Within ML-DFT (r2SCAN), Ca2Si (Fm-3m) is found to have a largest phonon band gap of 1 cm-1.

Within ML-DFT (r2SCAN), Ti$_3$PS$_4$ (Pm$\bar{3}$m, #221) is found to have a largest phonon band gap of 16 cm-1.

alpha-potassium tetrafluoroargentate(II) was studied in ML-DFT (r2SCAN), where its largest phonon band gap equals 16 cm-1.

Pd3Hg5Te (I-4m2) was studied in ML-DFT (r2SCAN), where its largest phonon band gap equals 7 cm-1.

RbSm$_2$CuS$_4$ (Cmcm, #63) was studied in ML-DFT (r2SCAN), where its largest phonon band gap equals 26 cm-1.

SrP$_2$S$_6$ (C2/c, #15) was studied in ML-r2SCAN+rVV10, where its largest phonon band gap equals 74 cm-1.

LiAgAl$_2$Se$_4$ (I$\bar{4}$, #82) was studied in ML-r2SCAN+rVV10, where its largest phonon band gap equals 80 cm-1.

Within ML-r2SCAN+rVV10, Mg$_4$Te$_3$Se (Pmn2$_1$, #31) is found to have a largest phonon band gap of 61 cm-1.

Pr$_2$GdTa$_2$VO$_{12}$ (R3, #146) was studied in ML-DFT (r2SCAN), where its largest phonon band gap equals 39 cm-1.

Within ML-r2SCAN+rVV10, ZnAlPS (Pca2$_1$, #29) is found to have a largest phonon band gap of 27 cm-1.

Co$_2$SbAs (C2/m, #12) was studied in ML-DFT (r2SCAN), where its largest phonon band gap equals 1 cm-1.

Fe5Sc8 (I-43m) was studied in ML-DFT (r2SCAN), where its largest phonon band gap equals 0 cm-1.

V4C3N (Ima2) was studied in ML-DFT (r2SCAN), where its largest phonon band gap equals 81 cm-1.

Within ML-DFT (r2SCAN), CsSm$_2$CuS$_4$ (Cmcm, #63) is found to have a largest phonon band gap of 25 cm-1.

GaCuS$_2$ (Pnma, #62) was studied in ML-DFT (r2SCAN), where its largest phonon band gap equals 40 cm-1.

NaCuHf$_2$F$_{11}$ (P$\bar{1}$, #2) was studied in ML-DFT (r2SCAN), where its largest phonon band gap equals 30 cm-1.

Within ML-DFT (r2SCAN), Sr$_2$Cd$_3$O$_5$ (Cmmm, #65) is found to have a largest phonon band gap of 0 cm-1.

Within ML-DFT (r2SCAN), Fr$_3$K$_3$Mg$_4$H$_{14}$ (I4/mcm, #140) is found to have a largest phonon band gap of 174 cm-1.

Mn$_3$Ge$_2$Te$_3$MoO$_{18}$ (P$\bar{3}$1c, #163) was studied in ML-r2SCAN+U, where its largest phonon band gap equals 27 cm-1.

Ga$_4$Sb$_3$P (P$\bar{4}$3m, #215) was studied in ML-r2SCAN+rVV10, where its largest phonon band gap equals 58 cm-1.

Mg$_2$CuRhO$_5$ (Cmc2$_1$, #36) was studied in ML-DFT (r2SCAN), where its largest phonon band gap equals 7 cm-1.

KScTeF$_8$ (P31m, #157) was studied in ML-DFT (r2SCAN), where its largest phonon band gap equals 43 cm-1.

Within ML-DFT (r2SCAN), La6Al2O (Fm-3m) is found to have a largest phonon band gap of 97 cm-1.

Within ML-r2SCAN+rVV10, AgPS (Pbcn, #60) is found to have a largest phonon band gap of 61 cm-1.